Surrogate-model predictions

formula, space group, case, method, result
β-gallia, -, Zr_Ga-K_i complex, ML-estimated HSE06, binding energy (positive if they attract) (Fermi level at mid-gap) -0.35 eV
corundum (aluminium oxide), -, B_Al-H_i complex, ML-predicted HSE06, binding energy (positive if they attract) (between neutral defects) 1.06 eV
gallium mononitride, -, Nb_Ga-Sn_Ga complex, ML-predicted HSE06, binding energy (positive if they attract) (Nb_Ga(+1) + Sn_Ga(+1) → Nb_Ga–Sn_Ga(+2)) -0.36 eV
elemental silicon, -, F_Si-Cl_i complex, ML-HSE06, binding energy (positive if they attract) (Fermi level at mid-gap) 2.23 eV
hexagonal La2O3, P-3m1, Cl on O's site next to Sr on La's site, ML-HSE06, binding energy (positive if they attract) (Cl_O(+1) + Sr_La(-1) → Cl_O–Sr_La(0)) 0.41 eV
wurtzite beryllium monoxide, P63mc, Nb_Be-H_i complex, estimated HSE06, binding energy (positive if they attract) (Nb_Be(+1) + H_i(-1) → Nb_Be–H_i(0)) 2.34 eV
MgO, Fm-3m, Se on O's site next to a vacancy of Mg, ML-estimated HSE06, binding energy (positive if they attract) (between neutral defects) 3.9 eV
zinc monoxide, -, Li_i-Zn_i complex, ML-HSE06, binding energy (positive if they attract) (between neutral defects) -0.32 eV
alpha-quartz SiO2, P3221, Sb on Si's site next to interstitial Fe, ML-predicted HSE06, binding energy (positive if they attract) (Sb_Si(0) + Fe_i(0) → Sb_Si–Fe_i(0)) 1.71 eV
rutile SnO2, P42/mnm, Ga on Sn's site next to Sr on Sn's site, ML-estimated HSE06, binding energy (positive if they attract) (between neutral defects) 1.24 eV
cubic dicopper oxide, Pn-3m, Cl_O-Cl_O complex, ML-predicted HSE06, binding energy (positive if they attract) (Cl_O(+1) + Cl_O(+1) → Cl_O–Cl_O(+2)) -0.41 eV
diamond (carbon), -, P_C-Te_C complex, ML-predicted HSE06, binding energy (positive if they attract) (between neutral defects) 0.78 eV
bixbyite scandium(III) oxide, -, C_O-Zn_Sc complex, estimated HSE06, binding energy (positive if they attract) (C_O(0) + Zn_Sc(-1) → C_O–Zn_Sc(-1)) 1 eV
rutile germanium oxide, -, B_Ge-Mn_i complex, estimated HSE06, binding energy (positive if they attract) (B_Ge(-1) + Mn_i(+3) → B_Ge–Mn_i(+2)) 2.74 eV
2H-tungsten(IV) selenide, -, C_Se-Nb_W complex, ML-predicted HSE06, binding energy (positive if they attract) (C_Se(-1) + Nb_W(-1) → C_Se–Nb_W(-2)) -0.65 eV
3C-carborundum, F-43m, Hf_Si-P_C complex, ML-estimated HSE06, binding energy (positive if they attract) (between neutral defects) 0.04 eV
monoclinic zirconium oxide, P21/c, Ba_Zr-Sn_Zr complex, estimated HSE06, binding energy (positive if they attract) (Ba_Zr(0) + Sn_Zr(0) → Ba_Zr–Sn_Zr(0)) 0.69 eV
monoclinic hafnium dioxide, -, Be_i-Cu_i complex, ML-HSE06, binding energy (positive if they attract) (Be_i(0) + Cu_i(-1) → Be_i–Cu_i(-1)) 0.65 eV
aluminium nitride, -, Ge_Al-Ni_i complex, estimated HSE06, binding energy (positive if they attract) (Ge_Al(-1) + Ni_i(0) → Ge_Al–Ni_i(-1)) 0.8 eV
anatase TiO2, I41/amd, B on Ti's site next to Re on Ti's site, estimated HSE06, binding energy (positive if they attract) (Fermi level at mid-gap) 0.68 eV
Si2N2O, Cmc21, S on N's site next to a vacancy of Si, ML-HSE06, binding energy (positive if they attract) (S_N(+1) + v_Si(-2) → S_N–v_Si(-1)) 4.17 eV
cubic boron nitride, F-43m, P_N-Co_i complex, surrogate HSE06, binding energy (positive if they attract) (P_N(0) + Co_i(+2) → P_N–Co_i(+2)) 0.43 eV
germanium, -, Ag_Ge-F_i complex, surrogate HSE06, binding energy (positive if they attract) (between neutral defects) 0.86 eV
beta-trisilicon tetranitride, -, Al_Si-O_N complex, ML-predicted HSE06, binding energy (positive if they attract) (Al_Si(-1) + O_N(-1) → Al_Si–O_N(-2)) -0.38 eV